Crystal & Space group & Theory & Remark & Result \\
\hline
BiMo2WNb4 & Pmmm, #47 & ML-r2SCAN & - & formation enthalpy 0.0 eV/atom \\
4H-SiC–a-Zr0.9Ca0.1O1.9 interface & - & ML-r2SCAN with hybrid band edges & a learned potential made the glass; this method failed a lab check & electron injection barrier 0.3 eV \\